Surrogate-model predictions

| Compound | Functional | W_sep [J/m²] |
|---|---|---|
| P4/nmm ZrSiSe (001)/Pnma SrRuO3 (010) | surrogate r2SCAN+rVV10 | 0.78 |